Task: estimate the ML-RPBE result for the BaAu2GaSn (114) surface (space group I-4m2, tetragonal).
Answer: RPBE ΔE_ads(*C) 3.9 eV

Q: What does ML-BEEF-vdW, on RPBE's structures give for the (111) surface of YbV2Cu3 (space group Cmmm)?
A: The N adsorption energy (BEEF-vdW) is -1.9 eV.

Q: What does ML-RPBE give for the (310) surface of Co3Si (space group Pm-3n)?
A: The RPBE ΔE_ads(*H) is -0.5 eV.

Task: estimate the ML-RPBE result for the (0001) surface of Mn4FeGe (space group P-6m2).
Answer: RPBE ΔE_ads(*H) -0.6 eV

Q: What does an ML model of the study of adsorption in HSE06 (starting from r2SCAN+rVV10's structures) give for the (201) surface of CdZnO2 (space group P-4m2)?
A: The ΔE_ads(CO) at the HSE06 level is -0.6 eV.

Q: What does an ML model of the study of adsorption in HSE06+D4 (starting from r2SCAN's structures) give for the Hg3InS4 (001) surface (space group I-42m, tetragonal)?
A: The energy change on chlorine adsorption using the HSE06 hybrid functional with Grimme's D4 dispersion is 0.0 eV.

Task: estimate the ML model of the study of adsorption in HSE06+D4 (starting from r2SCAN's structures) result for the ZrNi8InSi6 (100) surface (space group P4/mmm, tetragonal).
Answer: CO adsorption energy (HSE06+D4) -2.0 eV

Q: What does an ML model of the study of adsorption in HSE06+D4 (starting from r2SCAN+rVV10's structures) give for the (130) surface of Mg2VB5 (space group Cmcm)?
A: The energy change on sulfur adsorption using the HSE06 hybrid functional with Grimme's D4 dispersion is -2.9 eV.

Q: What does ML-RPBE give for the sodium thioantimonate (101) surface (space group I-42m, tetragonal)?
A: The RPBE ΔE_ads(*O) is 1.7 eV.

Task: estimate the ML-RPBE result for the (10-10) surface of Mo2PdC (space group P63/mmc).
Answer: RPBE ΔE_ads(*H) -0.6 eV

Task: estimate the ML model of the study of adsorption in HSE06 (starting from r2SCAN's structures) result for the (221) surface of O3GaSi (space group Cmmm).
Answer: ΔE_ads(OH) at the HSE06 level 0.2 eV

Q: What does an ML model of the study of adsorption in HSE06+D4 (starting from r2SCAN's structures) give for the Rh2ZrAu (112) surface (space group I4/mmm, tetragonal)?
A: The energy change on oxygen adsorption using the HSE06 hybrid functional with Grimme's D4 dispersion is -0.4 eV.